Estimates, from a fitted model

The ML-estimated lattice contribution to the thermal conductivity of SrZn₂Bi₂ is close to 2.0 W/(m K).
The ML-estimated lattice contribution to the thermal conductivity of Ho₂InCu₂ is close to 3.9 W/(m K).
The ML-estimated lattice contribution to the thermal conductivity of FeNiBi6 is close to 1.2 W/(m K).
The ML-estimated lattice contribution to the thermal conductivity of Gd₂PtRh₂F₇ is close to 3.3 W/(m K).
The ML-estimated lattice contribution to the thermal conductivity of YbAu₂.₀₆Al₈Si₂.₉₄ is close to 3.2 W/(m K).
The ML-estimated lattice contribution to the thermal conductivity of Ca₀.₉₈V₀.₅Fe₄Sb₁₁.₅₈ is close to 2.1 W/(m K).